Surrogate-model predictions

[ML-predicted HSE06] ferroelectric orthorhombic HfO2, Lu replacing a Hf atom paired with a vacancy on the Hf site: energy lowering upon pairing, Lu_Hf(-1) + v_Hf(-1) → Lu_Hf–v_Hf(-2) = 0.06 eV